# A fitted model's guesses (not first-principles results)

ML-r²SCAN run on α-gadolinium disilicate, at a temperature of 300 K finished: κ_lat without phonon-isotope scattering = 1.7 W/m-K
ML-r2SCAN+U run on K2VBr6 in P4_2/mnm, No. 136 finished: formation energy = -1.3 eV/atom
ML-r2SCAN+rVV10 run on PtIn2 (111)/CaMg2As2 (0001) (remark: this method failed a lab check) finished: separation work = 1.0 J m-2
ML-G0W0 with spin-orbit coupling run on Li2La2BeTe3S in P-1, No. 2 finished: predicted VBM–CBM gap = 1.3 eV
ML-r2SCAN+rVV10 run on NaAlF4 (010)/t-HfO2 (001), fit 3 (remark: this method failed a lab check) finished: separation work = 0.4 J m-2
ML-r²SCAN run on ordered Sr0.5Ca1.5NI in Pm, No. 6 finished: average electron effective mass = 0.6 m₀
ML-r2SCAN+rVV10 run on ML SnS in contact with Pd (110) finished: work of separation without relaxation = 3.0 J m-2
ML-r²SCAN run on (001)-oriented Ca2Y8Co5Cu12Ru surface in I-4m2, No. 119 finished: WF = 2.7 eV
ML-r2SCAN+rVV10 run on amorphous SiC:H (46 at.% Si, 31 at.% C and 23 at.% H, 2.169 g/cm3) (remark: a learned potential made the glass) finished: elastic modulus = 125 GPa
ML-r2SCAN with HSE06 band edges run on YCo3 on a c-BN (001) substrate (remark: this method failed a lab check) finished: electron Schottky barrier = 3.6 eV
ML-r²SCAN run on SiNiSnSe8 in I-4, No. 82 finished: predicted VBM–CBM gap = 0.6 eV
ML-r²SCAN run on Ti2Cu2Sb8Pd2Se3 in P2/c, No. 13 finished: ħω_p = 2.5 eV
ML-r2SCAN+rVV10 run on Ca8As5I in I-4, No. 82 finished: predicted VBM–CBM gap = 1.9 eV
ML-r²SCAN run on (21-30)-oriented CaPd2Ag3 surface in P6/mmm, No. 191 finished: WF = 3.8 eV
ML-r²SCAN run on Sc4Se in Pmma finished: modulus of rigidity = 38 GPa
ML-r²SCAN run on Ca4MgO5 in I4/m, at 300 K finished: κ_lat without phonon-isotope scattering = 8 W/m-K
ML-r²SCAN run on Ti15InSn2Ru18 in I222, No. 23 finished: ħω_p = 2.9 eV
ML-r²SCAN run on Ti in P63/mmc, dilute Sc solute finished: ΔH_sol (elemental solute reference) = 0.4 eV
ML-HSE06 + SOC run on In0.125Al0.3125Ga0.5625As/GaAs0.5P0.5 on Ge(110) (remark: this method failed a lab check) finished: hole barrier from In0.125Al0.3125Ga0.5625As into GaAs0.5P0.5 = 0.1 eV
ML-r2SCAN and r2SCAN+rVV10 run on LaYSe3 in Cmcm, No. 63 finished: electronic dielectric constant = 7.5
ML-r2SCAN+rVV10 run on C14H10F3ScO in P-1 finished: average electron effective mass = 6 m₀
ML-r²SCAN run on Zr3Tl2C2 in R-3m, No. 166 finished: formation energy = -0.7 eV/atom
ML-r²SCAN run on Mg2ScCr3Se8 in R-3m, No. 166 finished: effective hole mass = 1.6 m₀
an ML model of a dielectric-dependent hybrid + SOC run on Ba0.5Ca0.5Hf0.25Sn0.75O3–NaSbO3 heterointerface (substrate: La0.5Y0.5ScO3(001)) (remark: this method failed a lab check) finished: hole barrier from Ba0.5Ca0.5Hf0.25Sn0.75O3 into NaSbO3 = 0.0 eV